According to ML-r2SCAN+rVV10 with HSE06 band edges, I4/mmm Pt2Si(112) on I-43m Ca4Al6O13(100) (remark: this method failed a lab check) has a Schottky barrier to the conduction band of 2.84 eV.

According to ML-r2SCAN+rVV10, Sc2SnS (R-3m) has a predicted energy gap of 0.00 eV.

According to ML-r2SCAN+rVV10, HgAl2Se4 (P2_1, No. 4) has a predicted energy gap of 1.90 eV.

At the ML-r²SCAN level, amorphous SiO2/HfO2 with a mixed-oxide dipole layer (50% Sn, 50% La) (remark: a learned potential made the glass; this method failed a lab check; the HfO2 is largely crystalline) shows a shift in threshold voltage of -0.365 V.